Estimates from a network trained on simulations for known or invented materials (not calculations).

Pm-3m CoGa(110) on Pm-3m BaSnO3(110)
functional: ML-r2SCAN+rVV10
remark: this method failed a lab check
ideal work of separation: 1.5 J m⁻²